Machine-learning estimates for possibly hypothetical materials (not simulated directly):

crystal	symmetry	functional	C11 [GPa]
LaAu4Zn6	P-6m2	ML-r2SCAN	132
tetragonal Pt3TiSr2Sb4	No. 115	ML-r2SCAN	119
HfNi11P	I4/m	ML-r2SCAN	324
Ge4AuAl5	P4/mmm	ML-r2SCAN	118
LaAlSe3	Pm	ML-r2SCAN+rVV10	80
K13Sn2H4Br13	P-1	ML-r2SCAN+rVV10	30
Sr5FeW4O15	P1	ML-r2SCAN+U	272
rhombohedral TiP3S8	No. 166	ML-r2SCAN+rVV10	126
CuIr7	Fm-3m	ML-r2SCAN	526
orthorhombic Cu4MoNi	No. 47	ML-r2SCAN	296
orthorhombic Sn3Al4	No. 71	ML-r2SCAN	89
TiRuRhSc	F-43m	ML-r2SCAN	343